Surrogate-model predictions

Compound & Space group & System & Method & Migration barrier [eV] \\
\hline
aluminum(III) oxide & C2/m & sulfur interstitial migration, θ-phase, q=+2 & ML-predicted HSE06 hybrid DFT & 0.73 \\
TiN & Fm-3m & P migration by the vacancy mechanism, rock-salt, on N's site, paired with a vacancy of N & surrogate r2SCAN meta-GGA & 3.76 \\
tantalum(III) nitride & P-6m2 & vacancy-assisted diffusion of substitutional tin on nitrogen sites, WC-type & ML-predicted r2SCAN meta-GGA & 4.77 \\
zinc monoselenide & F-43m & cobalt interstitial migration, zinc-blende, q=+1 & surrogate r2SCAN meta-GGA & 0.38 \\
gallium mononitride & P6_3mc & oxygen interstitial migration, wurtzite, q=+2 & ML-estimated r2SCAN meta-GGA & 1.95 \\
zinc telluride & F-43m & hydrogen interstitial migration, zinc-blende, q=-1 & surrogate r2SCAN meta-GGA & 0.86 \\
SnO & P4/nmm & Mn migration by the interstitial mechanism, tetragonal, charge 0 & ML-estimated r2SCAN meta-GGA & 0.62 \\
yttrium sesquioxide & Ia-3 & vacancy-assisted diffusion of substitutional manganese on yttrium sites, bixbyite, q=-1 & ML-r2SCAN meta-GGA & 2.72 \\
gallium monophosphide & F-43m & rhenium interstitial migration, zinc-blende, q=+2 & ML-predicted r2SCAN meta-GGA & 1.25 \\
SiC & F-43m & N migration by the vacancy mechanism, 3C, on Si's site, paired with a vacancy of Si, charge +2 & surrogate r2SCAN meta-GGA & 7.01 \\
boron nitride & F-43m & lanthanum interstitial migration, zinc-blende, q=+3 & ML-estimated r2SCAN meta-GGA & 2.97 \\
gallium monoarsenide & F-43m & zirconium interstitial migration, zinc-blende, q=+4 & estimated r2SCAN meta-GGA & 2.11 \\
Rh & Fm-3m & Nb migration by the vacancy mechanism, fcc, on Rh's site, paired with a vacancy of Rh & ML-estimated r2SCAN meta-GGA & 1.8 \\
BAs & F-43m & C migration by the interstitial mechanism, zinc-blende, charge -1 & surrogate r2SCAN meta-GGA & 1.19 \\
ZnS & F-43m & F migration by the vacancy mechanism, zinc-blende, on S's site, paired with a vacancy of S, charge -1 & ML-r2SCAN meta-GGA & 2.55 \\
Y3Al5O12 & Ia-3d & Ni migration by the interstitial mechanism, garnet, charge +1 & ML-r2SCAN meta-GGA & 0.45 \\
HfSiO4 & I41/amd & S migration by the interstitial mechanism, zircon-type, charge 0 & ML-estimated r2SCAN meta-GGA & 0.59 \\
tin(IV) oxide & P4_2/mnm & carbon interstitial migration, rutile, q=+2 & surrogate r2SCAN meta-GGA & 1.17 \\
ZrO2 & P42/nmc & Cd migration by the interstitial mechanism, tetragonal, charge +2 & surrogate r2SCAN meta-GGA & 1.83 \\
calcium difluoride & Fm-3m & gold interstitial migration, fluorite-type, q=+3 & estimated HSE06 hybrid DFT & 2.35 \\
Ga2O3 & C2/m & As migration by the interstitial mechanism, β-phase, charge +1 & ML-HSE06 hybrid DFT & 0.51 \\
aluminium arsenide & F-43m & bromine interstitial migration, zinc-blende, q=-1 & surrogate r2SCAN meta-GGA & 1.02 \\
lanthanum sesquioxide & P-3m1 & tin interstitial migration, hexagonal, q=+2 & ML-predicted r2SCAN meta-GGA & 1.25 \\
Si & Fd-3m & Cl migration by the interstitial mechanism, diamond-cubic, charge -1 & surrogate r2SCAN meta-GGA & 1.17 \\
germanium(IV) oxide & P4_2/mnm & lanthanum interstitial migration, rutile, q=+3 & ML-estimated HSE06 hybrid DFT & 1.86 \\
silicon(IV) oxide & P3_221 & vanadium interstitial migration, α-quartz, q=+3 & ML-estimated HSE06 hybrid DFT & 0.57 \\
trisilicon tetranitride & P6_3/m & antimony interstitial migration, β-phase, q=+1 & estimated r2SCAN meta-GGA & 0.09 \\
indium monophosphide & F-43m & copper interstitial migration, zinc-blende, q=+2 & ML-predicted r2SCAN meta-GGA & 0.69 \\
gallium(III) antimonide & F-43m & vacancy-assisted diffusion of substitutional scandium on gallium sites, zinc-blende, q=-1 & ML-estimated r2SCAN meta-GGA & 1.72 \\
magnesium monoxide & Fm-3m & titanium interstitial migration, rock-salt, q=0 & estimated r2SCAN meta-GGA & 0.72 \\
CdTe & F-43m & Sc migration by the interstitial mechanism, zinc-blende, charge +3 & ML-predicted HSE06 hybrid DFT & 1.11 \\
zirconium(III) nitride & Fm-3m & vacancy-assisted diffusion of substitutional cadmium on nitrogen sites, rock-salt & ML-predicted r2SCAN meta-GGA & 3.57 \\